Formula, Symmetry, Functional, Result
1L-PdS2/NiAl(110) interface, -, ML-r²SCAN+rVV10, rigid work of separation 1.7 J/m^2
Er4Zn8Fe3Re, "Cm, #8", "ML-r²SCAN, quasi-harmonic to first order", average linear CTE at 300 K (r2SCAN) 13 10⁻⁶/K